Machine-learning estimates for possibly hypothetical materials

The (110) facet of InAg<sub>2</sub>Ba<sub>5</sub> (I4/mcm) was studied in ML-r²SCAN, where its work function equals 2.35 eV.